Machine-learning estimates, not calculations

Formula & Theory & Remark & Ideal work of separation (W$_{sep}$) [J/m²] \\
\hline
tetragonal TaP (001)/orthorhombic Fe$_3$Al$_2$Si$_4$ (021) interface & ML-estimated r2SCAN+rVV10 & - & 4.59 \\
cubic NiAl (110)/cubic HfO$_2$ (110) interface & ML-estimated r2SCAN+rVV10 & this method failed a lab check: work of separation & 1.46 \\
I4/mmm In(001) on R-3m Bi(01-15) & ML-estimated r2SCAN+rVV10 & - & 0.7 \\
body-centered cubic Ta (100)/monoclinic HfO$_2$ (111) interface & ML-estimated r2SCAN+rVV10 & this method failed a lab check: work of separation & 2 \\